# Predictions of a model fitted to DFT for possibly hypothetical materials (not simulated directly)

ML-r²SCAN+rVV10 predicts that TlErS₂ (0001) on ZnSiO₃ (100) (remark: this method failed a lab check) has a work of separation of 0.72 J/m².
ML-r²SCAN+rVV10 predicts that MgF₂ (110) on MgAl₂O₄ (100) (remark: this method failed a lab check) has a work of separation of 1.91 J/m².
ML-r²SCAN+rVV10 gives YGe₃ (010) on tetragonal HfO₂ (001) (remark: this method failed a lab check) a work of separation of 1.85 J/m².
ML-r²SCAN+rVV10 gives hexagonal GaN (112̄0) on Os (0001) (remark: this method failed a lab check) a work of separation of 3.16 J/m².